According to ML-r2SCAN+U, Mn₂Cd₃Mo(PO₄)₆ (space group R3, #146) has a stiffness coefficient c12 of 78 GPa.
At the ML-r2SCAN meta-GGA level, Ba2InAl7 (space group P-4m2) shows a stiffness coefficient c12 of 33 GPa.
At the ML-r2SCAN meta-GGA level, La₃Si₆Ni₁₄Mo₉W₁₂ (space group P4/mmm, #123) shows a stiffness coefficient c12 of 137 GPa.
According to ML-r2SCAN meta-GGA, BiZnGaAl₂ (space group P-6, #174) has a stiffness coefficient c12 of 47 GPa.